Surrogate-model predictions

We ran ML-estimated r2SCAN+rVV10 on Rh2S3 (100) covered by ZnCl2 (010) and found that its work of separation is 1 J/m².